Task: estimate the ML-r²SCAN result for Bi₃RhO₆ [R3̄, rhombohedral] (at 300 K).
Answer: isotopically pure lattice thermal conductivity 2.99 W/(m K)

Q: What does ML-PBEsol+SOC give for TiMoP [P6̄2m, hexagonal]?
A: The phonon-limited resistivity at 300 K is 62 μΩ cm.